Within ML-r2SCAN meta-GGA, calcium gold silicide (CaAuSi₂) in #63 (remark: probably metallic, and in good metals electrons carry most of the heat) is found to have a minimum lattice thermal conductivity κ_min of 0.771 W m-1 K-1.
La₃FePd₂ intermetallic in #123 was studied in ML-r2SCAN meta-GGA (remark: probably metallic, and in good metals electrons carry most of the heat), where its minimum lattice thermal conductivity κ_min equals 0.410 W m-1 K-1.